Estimates for ideal, clean interfaces

ML-predicted r2SCAN+rVV10 predicts that the V₂O₅(001) (shcherbinaite type)/Na(110) interface (remark: this method failed a lab check: a work of adhesion's change between two substrates) has a work of interfacial separation per unit area of 2.12 J m⁻².

ML-predicted r2SCAN+rVV10 predicts that cubic Co₂MnGa(110) covered by cubic Co₂FeAl(110) has an interface separation energy of 5.58 J m⁻².

ML-predicted r2SCAN+rVV10 predicts that P63/mmc Ta2GaC(0001) on P2/c YTaO4(010) (remark: this method failed a lab check: work of separation) has an interface separation energy of 1.57 J m⁻².

ML-predicted r2SCAN+rVV10 predicts that cubic LuN(100) covered by tetragonal Mo₅Si₃(100) (remark: this method failed a lab check: work of separation) has an interface separation energy of 2.45 J m⁻².

ML-predicted r2SCAN+rVV10 predicts that Pm-3m MgAu(100) on P4/nmm LaOCl(001) (remark: this method failed a lab check: work of separation) has an interface separation energy of 0.39 J m⁻².

ML-predicted r2SCAN+rVV10 predicts that tetragonal Bi₂O₂Se(112) covered by hexagonal Re(10-11) (remark: this method failed a lab check: work of separation) has an interface separation energy of 2.25 J m⁻².

ML-predicted r2SCAN+rVV10 predicts that orthorhombic TaNi₃(010) covered by tetragonal IrO₂(101) has an interface separation energy of 4.55 J m⁻².

ML-predicted r2SCAN+rVV10 gives cubic TiRu(100) covered by tetragonal Mo₅Ge₃(100) an interface separation energy of 3.47 J m⁻².

ML-predicted r2SCAN+rVV10 predicts that P-3m1 CaCd2P2(10-11) on I-42m Cu2CdGeSe4(001) has an interface separation energy of 0.69 J m⁻².

ML-predicted r2SCAN+rVV10 predicts that cubic LaPb₃(111) covered by cubic TiN(100) has an interface separation energy of 0.96 J m⁻².

ML-predicted r2SCAN+rVV10 predicts that cubic ZnS(110) covered by orthorhombic Ta₅B₆(010) (remark: this method failed a lab check: work of separation) has an interface separation energy of 1.24 J m⁻².

ML-predicted r2SCAN+rVV10 gives hexagonal Tm(0001) covered by monoclinic CoGe(110) an interface separation energy of 3.73 J m⁻².

ML-predicted r2SCAN+rVV10 gives cubic ZnCr₂O₄(110) covered by cubic Cr(110) (remark: this method failed a lab check: work of separation) an interface separation energy of 2.45 J m⁻².

ML-predicted r2SCAN+rVV10 gives hexagonal Ru₇B₃(11-20) covered by hexagonal Hf₅Si₃(10-10) an interface separation energy of 5.46 J m⁻².

ML-predicted r2SCAN+rVV10 predicts that Fm-3m YH2(111) on Fm-3m Mg2Sn(111) (remark: this method failed a lab check: work of separation) has an interface separation energy of 0.89 J m⁻².

ML-predicted r2SCAN+rVV10 gives rhombohedral Sb₂Te₃(0001) covered by cubic PdCu₃(110) (remark: this method failed a lab check: work of separation) an interface separation energy of 1.57 J m⁻².